Using CsSe₃? Its ML-estimated melting point is 790 K.